According to ML-r²SCAN, K2ZrMnS4 (space group P2/m) has an estimated band gap E_g of 0.54 eV.
At the ML-r²SCAN level, Ho4Ir7Ge6 (space group Im-3m, cubic) (remark: 4f levels left out) shows an estimated band gap E_g of 0.00 eV.